Estimates for ideal, clean interfaces

Q: What does ML-predicted r2SCAN+rVV10 give for Bi2O2Se(103) covered by Bi2GeTe4(0001)?
A: The work of separation W_sep is 0.35 J/m^2.

Task: estimate the ML-predicted r2SCAN+rVV10 result for NaHF2(11-20) covered by Ag(111) (remark: this method failed a lab check: work of separation).
Answer: work of separation W_sep 0.37 J/m^2

Q: What does ML-predicted r2SCAN+rVV10 give for Cs2S3(110) covered by Th3N4(0001)?
A: The work of separation W_sep is 0.43 J/m^2.

Q: What does ML-predicted r2SCAN+rVV10 give for NiAl(110) on Nb-ended NbB2(0001) (aluminium diboride structure) (remark: this method has passed no lab check, and failed one on pairs that react)?
A: The work of separation W_sep is 4.45 J/m^2.

Task: estimate the ML-predicted r2SCAN+rVV10 result for WC(10-11) covered by TaS2(0001).
Answer: work of separation W_sep 2.08 J/m^2

Q: What does ML-predicted r2SCAN+rVV10 give for PdHg(110) covered by SrGa4(101)?
A: The work of separation W_sep is 2.11 J/m^2.

Q: What does ML-predicted r2SCAN+rVV10 give for R-3m KSmS2(0001) on I4/mmm Th2N2Te(101)?
A: The work of separation W_sep is 0.97 J/m^2.

Task: estimate the ML-predicted r2SCAN+rVV10 result for I4/mcm Cr5B3(101) on Ia-3 La2O3(110) (remark: this method failed a lab check: work of separation).
Answer: work of separation W_sep 2.07 J/m^2

Task: estimate the ML-predicted r2SCAN+rVV10 result for Fm-3m Ag(111) on Cmcm InI(010) (remark: this method failed a lab check: work of separation).
Answer: work of separation W_sep 0.73 J/m^2

Task: estimate the ML-predicted r2SCAN+rVV10 result for LaRh2(100) covered by Zr3Si(100).
Answer: work of separation W_sep 3.91 J/m^2

Task: estimate the ML-predicted r2SCAN+rVV10 result for BaPdS2(110) covered by AgInS2(110).
Answer: work of separation W_sep 0.63 J/m^2

Q: What does ML-predicted r2SCAN+rVV10 give for Nb2C(01−12) (anti-CdI2 type) covered by K(110) (remark: this method has passed no lab check, and failed one on pairs that react)?
A: The work of separation W_sep is 0.83 J/m^2.

Task: estimate the ML-predicted r2SCAN+rVV10 result for HoHg(100) covered by Ag2F(10-10).
Answer: work of separation W_sep 3.98 J/m^2

Q: What does ML-predicted r2SCAN+rVV10 give for RbHoS2(10-14) covered by Sr(10-11) (remark: this method failed a lab check: work of separation)?
A: The work of separation W_sep is 0.94 J/m^2.

Q: What does ML-predicted r2SCAN+rVV10 give for cubic CdS(110) covered by CdSnP2(101)?
A: The work of separation W_sep is 0.79 J/m^2.

Task: estimate the ML-predicted r2SCAN+rVV10 result for P63/mmc Mg(0001) on R-3m Sr3P2O8(0001) (remark: this method failed a lab check: work of separation).
Answer: work of separation W_sep 0.38 J/m^2